Surrogate-model predictions for possibly hypothetical materials (not calculations).

## MgAl₂Te₄ homobilayer
ML-r²SCAN+rVV10 results
remark: this method failed a lab check
work of adhesion: 0.23 J m⁻²

## triclinic Ba₂CrS₃ (space group No. 2)
ML-HSE results
estimated E_gap: 1.9 eV

## bcc germanium, dilute Ta dopant
ML-r²SCAN results
impurity solution energy relative to its pure element: 1.3 eV

## trigonal ScMg₃ (space group No. 164)
ML-r²SCAN results
modulus of rigidity: 26 GPa

## In₀.₅₆₂₅Al₀.₁₈₇₅Ga₀.₂₅As/In₀.₃₁₂₅Al₀.₆₈₇₅As₀.₈₁₂₅Sb₀.₁₈₇₅ on a (001) Zn₀.₆₂₅Cd₀.₃₇₅Se substrate
ML-HSE06+SOC results
remark: this method failed a lab check
conduction-band edge of In₀.₃₁₂₅Al₀.₆₈₇₅As₀.₈₁₂₅Sb₀.₁₈₇₅ above that of In₀.₅₆₂₅Al₀.₁₈₇₅Ga₀.₂₅As: 0.7 eV

## TlNpS2F (space group P21/m), (021) surface
ML-r²SCAN results
E_surf: 0.2 J m⁻²

## Ba4LiScN2Cl9 (space group Cm), (201) surface, from the bulk band edges
ML-r²SCAN results
IP: 5.3 eV

## orthorhombic BaFeS₃ (space group No. 62), (101) slab
ML-r²SCAN results
work function: 4.6 eV

## Y(TeO4)F (space group C2/m)
ML-HSE results
high-frequency dielectric constant: 2.8

## Cu3WFe4 (space group R-3m), (11-23) surface
ML-r²SCAN results
work function: 4.5 eV

## β-Ga₂O₃/β-(AlₓGa₁₋ₓ)₂O₃ (x = 0.75) on a (2̄01) β-Ga₂O₃ substrate
an ML model of a dielectric-dependent hybrid+SOC results
remark: this method failed a lab check
valence-band edge of β-Ga₂O₃ above that of β-Al₁.₅Ga₀.₅O₃: 0.4 eV

## orthorhombic Lu₂Au₃Zn (space group No. 69)
ML-r²SCAN results
plasma frequency ω_p: 5.1 eV